Machine-learning estimates, not calculations

| compound | method | remark | result |
|---|---|---|---|
| Pm-3m LaMg(111) on I4/mcm W5Si3(101) | ML-estimated r2SCAN+rVV10 | - | separation work 2.95 J/m2 |
| copper germanide (001)/YCu₅(101̄0) | ML-estimated r2SCAN+rVV10 | - | separation work 3.21 J/m2 |
| Ba(110) on Ta-ended TaN(10−12) (tungsten carbide structure) | ML-estimated r2SCAN+rVV10 | this method has passed no lab check, and failed one on pairs that react | ideal work of separation (W_sep) 1.9 J/m2 |
| Pm-3m SmRh(110) on Im-3m Ta(110) | ML-estimated r2SCAN+rVV10 | - | separation work 3.72 J/m2 |
| AlInAs₂(001) [zincblende (100)]/aluminum arsenide (110) | ML-estimated r2SCAN+rVV10 | - | separation work 0.83 J/m2 |
| niobium gallium carbide (101̄0)/lutetium orthovanadate (100) | ML-estimated r2SCAN+rVV10 | this method failed a lab check: work of separation | separation work 0.85 J/m2 |
| P4/mmm PdHg(110) on Pm-3m Ti3InN(111) | ML-estimated r2SCAN+rVV10 | - | separation work 2.94 J/m2 |
| calcium(111)/dicesium trisulfide (110) | ML-estimated r2SCAN+rVV10 | this method failed a lab check: work of separation | separation work 1.22 J/m2 |
| molybdenum digermanide (100)/TiRu(110) | ML-estimated r2SCAN+rVV10 | - | separation work 3.69 J/m2 |
| Zr₃Te(100)/dysprosium(101̄0) | ML-estimated r2SCAN+rVV10 | - | separation work 2.37 J/m2 |
| ruthenium aluminide (110) on a cobalt monosilicide (001) substrate | ML-estimated r2SCAN+rVV10 | this method has passed no lab check, and failed one on pairs that react | ideal work of separation (W_sep) 4.22 J/m2 |
| niobium disilicide (101̄0)/Zr₅Te₄(100) | ML-estimated r2SCAN+rVV10 | - | separation work 1.25 J/m2 |
| C2/m NbAs2(20-1) on P4/mmm NbIr(101) | ML-estimated r2SCAN+rVV10 | - | separation work 3.15 J/m2 |
| palladium diantimonide (110)/cubic zirconia(110) | ML-estimated r2SCAN+rVV10 | this method failed a lab check: work of separation | separation work 0.97 J/m2 |
| P4/mmm NbRu(110) on Fm-3m YSb(100) | ML-estimated r2SCAN+rVV10 | - | separation work 2.43 J/m2 |
| NbIr(110)/ThNi₂(101̄0) | ML-estimated r2SCAN+rVV10 | - | separation work 4.7 J/m2 |
| Nb₃Se₄(112̄0)/nickel(110) | ML-estimated r2SCAN+rVV10 | - | separation work 1.77 J/m2 |
| thorium mononitride (100)/PbTi₃O₇(001) | ML-estimated r2SCAN+rVV10 | this method failed a lab check: work of separation | separation work 2.49 J/m2 |
| YGe(001)/calcium monophosphide (101̄0) | ML-estimated r2SCAN+rVV10 | this method failed a lab check: work of separation | separation work 1.29 J/m2 |
| zinc(0001) on a strontium oxide (110) substrate | ML-estimated r2SCAN+rVV10 | this method failed a lab check: a work of adhesion's change between two substrates | ideal work of separation (W_sep) 1.23 J/m2 |
| silver subfluoride (101̄0)/palladium ditelluride (0001) | ML-estimated r2SCAN+rVV10 | - | separation work 0.89 J/m2 |
| FeNi₃(110)/Ti₃AlC(110) | ML-estimated r2SCAN+rVV10 | - | separation work 4.62 J/m2 |
| Im-3m Ta(100) on Pa-3 MgTe2(100) | ML-estimated r2SCAN+rVV10 | this method failed a lab check: work of separation | separation work 2.56 J/m2 |
| hexagonal boron nitride (0001)/silver tetrafluoroaurate (100) | ML-estimated r2SCAN+rVV10 | - | separation work 0.37 J/m2 |